All values below are estimates from a machine-learned model of what the named method would give, not calculations or measurements. Some random noise has been added.

In ML-HSE06, the association energy (energy released on pairing, with all species neutral) associated with the first-neighbour pair formed by one C atom in an interstitial position and the Ti_Hf substitutional defect in polar orthorhombic HfO2 is 1.64 eV.
Based on ML-HSE06, the neutral-state binding energy for monolayer MoTe2 containing one Cl atom adsorbed on the sheet and the Cl adatom as nearest neighbours is estimated at 0.6 eV.
Going by ML-HSE06, the pair binding energy (energy of the isolated neutral defects minus that of the neutral pair) for one P atom in place of a host O atom immediately neighbouring substitutional Sc on the Y site in bixbyite Y2O3 should be 0.9 eV.
Within the ML-HSE06 approximation, the complex binding energy (sum of the two neutral formation energies minus that of the neutral pair) for one Zn atom in place of a host Al atom with interstitial Na as its nearest neighbour in θ-Al2O3 takes the value 6.1 eV.
ML-HSE06 puts the pair dissociation energy (energy needed to split the neutral pair into isolated neutral defects) for θ-Al2O3 containing the W_Al substitutional defect and an extra Sc atom between lattice sites as nearest neighbours at 0.7 eV.
The entry for a single F interstitial immediately neighbouring an interstitial Ni atom in Al2O3 (C2/m) records the ML-HSE06 binding energy (separated minus paired, all defects neutral) as about 4.4 eV.
Applied to monolayer WSe2 with the P_Se substitutional defect sitting right next to the F-on-Se substitution, ML-HSE06 gives the neutral-pair binding energy as 1.6 eV.
As for the nearest-neighbour configuration of substitutional Pd on the Zr site and the Nb interstitial in monoclinic ZrO2, the pair stabilization energy (energy saved by combining two neutral defects into a neutral complex) with ML-HSE06 comes out at 7.3 eV.
The table lists the ML-HSE06 neutral complex binding energy for a single F atom replacing O immediately neighbouring interstitial H in θ-Al2O3 as about -0.2 eV.
According to ML-HSE06, the neutral complex binding energy for Cl at an interstitial site and Co at a site normally held by Cd in adjacent positions in the zinc-blende CdTe lattice equals 1.8 eV.
Based on ML-HSE06, the neutral binding energy (referenced to the two isolated neutral defects, positive if pairing is favoured) for a single Te atom replacing O immediately neighbouring the Co interstitial in fluorite CeO2 is estimated at -0.25 eV.
